# Estimates from a network trained on simulations

When CsBiMoSe5 [P2_1] (temperature: 300 K) is calculated with ML-r2SCAN+rVV10, the isotope-pure lattice thermal conductivity (LTC) is 0.4 W/m·K.
When Cs4Pb2Br3Cl9 [Cm] is calculated with ML-r²SCAN, the isotopically pure average lattice thermal conductivity at 300 K (r2SCAN, BTE) is 0.30 W/m·K.
When Na3In2V3O12 [Ia-3d] is calculated with ML-r²SCAN, the isotopically pure average lattice thermal conductivity at 300 K (r2SCAN, BTE) is 1.6 W/m·K.
When La2Ti4O11 [P6_3] is calculated with ML-r²SCAN, the isotopically pure average lattice thermal conductivity at 300 K (r2SCAN, BTE) is 1.9 W/m·K.